Output of a DFT surrogate for real and hypothetical materials (not first-principles results):

Calculations on the V_Er defect in TbErLi2Se4 (#35) (growth conditions giving the lowest defect formation energy) with ML-r2SCAN with HSE06 band edges (remark: further charges may be stable) yield a ΔHf (EF = E_VBM + Eg/2) of 1.5 eV. With ML-r2SCAN with HSE06 band edges, we obtain for F on O's site in Na2Ta4O11 (R-3c) (in the growth that favours it most) (remark: further charges may be stable) a ΔHf (EF = E_VBM + Eg/2) of -1.2 eV. With ML-r2SCAN with HSE06 band edges, we obtain for the V_Sn defect in ordered inverse spinel Mg2SnO4 (#91) (growth conditions giving the lowest defect formation energy) (remark: further charges may be stable) a ΔHf (EF = E_VBM + Eg/2) of 6.9 eV. With ML-r2SCAN+rVV10 with HSE06 band edges, we obtain for the V_Se defect in CuMgZnAlSe4 (#82) (growth conditions giving the lowest defect formation energy) (remark: further charges may be stable) a ΔHf (EF = E_VBM + Eg/2) of 2.9 eV.